Machine-learning estimates, not calculations

{"formula": "monoclinic HfO2", "case": "nearest-neighbour configuration of one Cr atom in an interstitial position and an interstitial O atom", "xc": "estimated HSE06", "pair binding energy (Cr_i(0) + O_i(-2) → Cr_i–O_i(-2)) [eV]": 0.4}
{"formula": "c-In2O3", "case": "one F atom in an interstitial position with Cd on the In sublattice as its nearest neighbour", "xc": "ML-estimated HSE06", "binding energy evaluated at the conduction band's bottom [eV]": -0.3}
{"formula": "HfZrO4", "sg": "Pc", "case": "Ga_Zr substitution next to P replacing an O atom, an ordered alloy", "xc": "ML-HSE06", "energy lowering upon pairing, Ga_Zr(-1) + P_O(+3) → Ga_Zr–P_O(+2) [eV]": 2.29}
{"formula": "alpha-Al2O3", "sg": "R-3c", "case": "complex of a C atom occupying an O site and a Be interstitial", "xc": "ML-estimated HSE06", "association energy for C_O(0) + Be_i(+2) → C_O–Be_i(+2) [eV]": 0.91}